Within ML-r2SCAN, LiCaCoC3 [I4/mmm] is found to have a formation energy per atom of -0.06 eV per atom. Within ML-r2SCAN, CoCuAlGe [F-43m] is found to have a formation energy per atom of -0.04 eV per atom. Ca1 S4 Sc3 [Cmmm] was studied in ML-r2SCAN, where its formation energy per atom equals -2.17 eV per atom. Within ML-r²SCAN+U, Cu2 Mn3 O28 Ta9 [P-1] is found to have a formation energy per atom of -2.81 eV per atom. Within ML-r2SCAN, Y3Mn24Fe6Si4WAu12 [I4/mmm] is found to have a formation energy per atom of -0.25 eV per atom. Ir2 Mg2 Mo1 Sc1 [C2] was studied in ML-r2SCAN, where its formation energy per atom equals -0.47 eV per atom. Ag2 Ba2 Pd1 [Cccm] was studied in ML-r2SCAN, where its formation energy per atom equals -0.39 eV per atom. Within ML-r2SCAN, La10 Mg18 Pt15 Y3 [R3] is found to have a formation energy per atom of -0.89 eV per atom. Ba4Ga6Ge8BPd5 [P-4m2] was studied in ML-r2SCAN, where its formation energy per atom equals -0.52 eV per atom. Within ML-r²SCAN+rVV10, As2 Au3 Cs2 K1 [R-3m] is found to have a formation energy per atom of -0.57 eV per atom. Within ML-r²SCAN+U, Ba1 Cr2 In1 O8 [C2] is found to have a formation energy per atom of -2.11 eV per atom. Within ML-HSE06, Hf1 O12 Ra4 Sn1 Ti2 [P6₃mc] is found to have a formation energy per atom of -2.93 eV per atom.